# Approximate values from a learned model for real and hypothetical materials (not first-principles results)

[ML-r²SCAN] P12 Tc2 W1 (C2/c): highest plasma frequency = 0.99 eV
[ML-r²SCAN] Ti3In2 (P63/mmc): highest plasma frequency = 2.12 eV